A fitted model's guesses.

ML-DFT-r2SCAN predicts that Ba2Na3CaP3 (Cm, monoclinic) (temperature: 300) has a mean κ_lat at 300 K with no phonon–isotope scattering (r2SCAN phonon BTE) of 1.5 W m-1 K-1.
ML-DFT-r2SCAN gives NaMgScMoO6 (C2, monoclinic) a mean κ_lat at 300 K with no phonon–isotope scattering (r2SCAN phonon BTE) of 3 W m-1 K-1.
ML-r2SCAN+U gives MgFeVO4 (Imma, orthorhombic) (temperature: 300 K) a κ_L (isotopically pure) of 23 W m-1 K-1.
ML-DFT-r2SCAN predicts that Na4LiInO4 (Pmmn, orthorhombic) (temperature: 300 K) has a κ_L (isotopically pure) of 3 W m-1 K-1.
ML-DFT-r2SCAN gives Ca3Al2N4 (C2/m, monoclinic) (temperature: 300 K) a κ_L (isotopically pure) of 11 W m-1 K-1.
ML-r2SCAN+U gives Fe6O7 (P-1, triclinic) (temperature: 300 K) a κ_L (isotopically pure) of 5 W m-1 K-1.
ML-r2SCAN+rVV10 predicts that Be2InPSe2 (P3m1, trigonal) (temperature: 300) has a mean κ_lat at 300 K with no phonon–isotope scattering (r2SCAN phonon BTE) of 28 W m-1 K-1.
ML-DFT-r2SCAN gives Na4LiLaY2CdTe8 (P-1, triclinic) a mean κ_lat at 300 K with no phonon–isotope scattering (r2SCAN phonon BTE) of 0.8 W m-1 K-1.
ML-r2SCAN+rVV10 gives Y2CdTe4 (P21/c, monoclinic) a mean κ_lat at 300 K with no phonon–isotope scattering (r2SCAN phonon BTE) of 0.9 W m-1 K-1.
ML-r2SCAN+rVV10 gives LiBaB3S6 (Cc, monoclinic) (temperature: 300 K) a κ_L (isotopically pure) of 0.8 W m-1 K-1.
ML-DFT-r2SCAN predicts that SiIrS (P21/c, monoclinic) (temperature: 300 K) has a κ_L (isotopically pure) of 32 W m-1 K-1.
ML-r2SCAN+rVV10 gives YCu3Se3 (R-3, rhombohedral) (temperature: 300) a mean κ_lat at 300 K with no phonon–isotope scattering (r2SCAN phonon BTE) of 1.1 W m-1 K-1.